Surrogate-model predictions

With ML-predicted hybrid DFT (HSE06), we obtain for Li on Al's site next to a vacancy of Al in wurtzite AlN (P63mc) (remark: shallow levels aren't counted) a (-1/-2) double acceptor level below the conduction band of 3.33 eV.

With ML-hybrid DFT (HSE06), we obtain for a vacancy of Si next to interstitial Cr in alpha-quartz SiO2 (P3221) (remark: shallow levels aren't counted) a donor ionization energy (+1/0) of 4.95 eV.